Estimates from a network trained on simulations for known or invented materials.

formula  space group  theory  universal anisotropy factor A_U
La5Rh3  I4/mmm  ML-r²SCAN  0.99
Er2W3Si2  C2/m  ML-r²SCAN  0.57